Output of a DFT surrogate for materials that may not exist.

We ran ML-r²SCAN on Cd2 F9 K3 Pb1 (P-3m1, no. 164) (T/K = 300) and found that its isotopically pure lattice thermal conductivity is 0.91 W/(m K). We ran ML-r²SCAN on Al1 Rh1 Tc1 Ti1 (P4/nmm, no. 129) and found that its bulk modulus is 214 GPa. When S vacancy hopping in Cu1 S3 Sr2 (Immm, no. 71) (ion charge: -2, path: the easiest) is calculated with ML-r²SCAN on a learned potential's paths, the migration barrier is 0.81 eV. When a F(S) center in Ge1 S2 (Fdd2, no. 43) (at the chemical potential limit most favorable to the defect) is calculated with ML-r²SCAN+rVV10 with HSE06 band edges (remark: further charges may be stable), the formation energy with Fermi level in mid gap is 1.10 eV. We ran ML-r²SCAN+rVV10 on Li1 Na2 Nb1 S8 Si3 (Pmm2, no. 25) and found that its electron effective mass is 1.13 m_e. We ran ML-r²SCAN on Pt5 Ru3 (P4/mmm, no. 123) and found that its plasma frequency is 6.42 eV. We ran ML-HSE06 on KMg2AlSb3O11(OH) (P-1) and found that its predicted band gap is 4.20 eV. We ran ML-r²SCAN+rVV10 with HSE06 band edges on the cubic GeTe(100)/GeSb2Te4(0001) interface and found that its valence offset (film less substrate) is 0.37 eV.